Neural-network predictions (not calculations)

Lu$_2$MnCd$_3$S$_7$ [P2/c, monoclinic] by ML-DFT (r2SCAN) → Young's modulus 85 GPa
Y$_4$V$_3$Te$_2$S$_6$ [P6$_3$/mcm, hexagonal] by ML-DFT (r2SCAN) → Young's modulus 111 GPa
Ni$_{11}$TaO$_8$(BO$_3$)$_4$ [Pm, monoclinic] by ML-r²SCAN+U → Young's modulus 192 GPa
Ni$_2$TiSb [Fm-3m, cubic] by ML-DFT (r2SCAN) → Young's modulus 103 GPa
PdPt7Sb2 [I4/mmm] by ML-DFT (r2SCAN) → Young's modulus 127 GPa
PaRuSi [Cmcm, orthorhombic] by ML-DFT (r2SCAN) → Young's modulus 178 GPa
Sr2PtN2 [I4/mmm] by ML-DFT (r2SCAN) → Young's modulus 112 GPa
Y$_9$As$_{10}$ [P-4, tetragonal] by ML-DFT (r2SCAN) → Young's modulus 110 GPa
Ca6As2Au [P-31m] by ML-DFT (r2SCAN) → Young's modulus 39 GPa
Sc$_6$Y$_5$Se [C2/m, monoclinic] by ML-DFT (PBEsol) → Young's modulus 68 GPa
BaCaBe4N4 [P4/nbm] by ML-DFT (r2SCAN) → Young's modulus 182 GPa
Sc$_2$SnSe [R-3m, rhombohedral] by ML-r²SCAN+rVV10 → Young's modulus 93 GPa
MgTiMoO$_6$ [P4$_2$nm, tetragonal] by ML-r²SCAN+rVV10 → Young's modulus 241 GPa
LaNb2Mn3C6 [Amm2] by ML-DFT (r2SCAN) → Young's modulus 282 GPa
Li$_2$CdSnS$_4$ [C2/m, monoclinic] by ML-r²SCAN+rVV10 → Young's modulus 66 GPa
Ba6Mg2MnCeMo2O18 [Immm] by ML-DFT (r2SCAN) → Young's modulus 202 GPa